| Formula | Space group | System | Theory | Remark | Result |
|---|---|---|---|---|---|
| amorphous Ta49Si28Ti16Sc7 oxide | - | - | ML-DFT-r2SCAN | a learned potential made the glass | energy of formation per atom -2.96 eV/atom |
| orthorhombic GaBO3 | Imma | (112)-oriented surface | ML-DFT-r2SCAN | - | ionization energy 7.62 eV |
| tetragonal manganese yttrium oxide Mn4Y2O | I4/mmm | - | ML-DFT-r2SCAN | - | ΔEf -0.87 eV/atom |
| interface between niobium diboride and aluminum nitride (0001) | - | - | ML-r²SCAN with HSE06 band edges | this method failed a lab check | electron barrier height 2.88 eV |
| Ag2ZnSiSe4 | I-4 | - | ML-DD-RSH-CAM with spin-orbit coupling | - | estimated electronic band gap 2.42 eV |
| BaBrCl | P4/nmm | at 300 K | ML-r²SCAN+rVV10 | - | isotopically pure lattice thermal conductivity 1.76 W/(m·K) |
| tetragonal intermetallic Mg4PdNi3 | P4/mmm | - | ML-DFT-r2SCAN | - | ΔEf -0.26 eV/atom |
| amorphous Si95B5 oxynitride with 46% N | - | - | ML-r²SCAN+rVV10 | a learned potential made the glass | Young modulus 148 GPa |
| praseodymium dihydride (110) (Fm-3m) on top of platinum(111) (Fm-3m) | - | - | ML-r²SCAN+rVV10 | this method failed a lab check | work of separation W_sep 3.18 J/m² |
| interface between lutetium monosilicide and CdZnTe2(001) | - | - | ML-r²SCAN with HSE06 band edges | this method failed a lab check | electron barrier height 0.52 eV |
| ZnRhF6 | R-3 | (0001) surface, from the bulk band edges | ML-DFT-r2SCAN | - | ionization energy 8.90 eV |
| calcium selenide (100) (Fm-3m) on top of trinickel boride (010) (Pnma) | - | - | ML-r²SCAN+rVV10 | this method failed a lab check | work of separation W_sep 2.01 J/m² |